Estimates, from a fitted model

# ML-estimated band gap [electron volts]; ML-estimated heat of formation [eV/atom]; ML-estimated bulk modulus [GPa]; ML-estimated total thermal conductivity [W/(m K)]; ML-estimated Knoop hardness [HV]
tetragonal MnSb2O3.95Se0.05 [P4_2/mbc, #135] is 2.54 -1.6 47.6 2.41 260
V0.02Ce0.98PO4 is 4.01 -3.4 121 3.79 777
SrCd2H16Br6O7.75S0.25 [P21212] is 4.57 -1.2 22.3 0.92 69
Pb2WSe5 is 1.25 -0.41 28.6 0.68 120
Zn0.03Ga0.97As0.99Te0.01 is 1.39 -0.40 73 18.5 665
In0.1Al0.9N is 4.96 -1.5 193 18.9 1600
BaTi4Pt3O12 is 1.36 -2.4 180 2.98 1000
SrAg2GeSe4 is 1.38 -0.77 40.6 0.51 150
Cu2Zn0.76Mg0.24SnS4 is 1.49 -0.63 71 2.87 310
GdH2As0.05P0.95O5 is 6.84 -2.5 85 1.99 460
Cs0.1K0.9ICl2 is 2.54 -1.3 10.5 0.54 47
BiSF is 1.73 -1.3 47.4 1.26 150
Ga3Te5Ag is 1.19 -0.40 37.5 1.42 230
Ga0.97Au0.03Br3 is 3.68 -1.0 9.6 1.24 73
AgLaGeS4 is 2.85 -1.2 46.5 0.81 270
Hf2K8N18O53 is 4.33 -0.9 19.1 1.34 80
DyCuO3 is 1.40 -2.3 146 4.80 900
CrSBr0.99I0.01 is 1.49 -1.0 17.3 4.60 230
Cs6Ta2MnP6S24 is 2.19 -0.9 16.8 0.79 150
Rb1.87N0.13H0.48TeCl6 is 2.60 -1.3 14.1 0.441 75
Rb2Sn0.93In0.04I5.96 is 1.29 -1.0 10.8 0.421 63
KYbTe2 is 1.63 -1.5 33.1 1.39 120
CdSe0.42Te0.58 is 1.39 -0.59 46.8 2.71 76
NdCdO2 is 2.64 -2.6 111 2.49 553
MnTeO4 is 2.52 -1.5 123 6.2 587
GaSb0.86As0.14 is 0.64 -0.23 59 10.4 460
ZnMgGeSe4 is 2.27 -0.8 40.7 1.68 320
Cs2SnTeO6 is 3.41 -1.8 66 2.80 510
Ga0.1Cr0.9InBi2O6 is 2.08 -1.7 117 1.56 606
monoclinic SrSm2ZnO5 [P2_1/c, #14] is 4.53 -3.2 126 1.96 781
Ba2ZnTeO6 is 3.66 -2.4 134 3.11 800
Ba2V3AgO10 is 2.25 -2.6 65 1.25 450